Rough figures, taken from calculations and perturbed at random

baddeleyite-type HfO2, pair made of a F dopant on an O site and an Y dopant on a Hf site by approximate HSE06 -> E_bind for EF = Ev + Eg/2 (isolated defects minus complex) 0.26 eV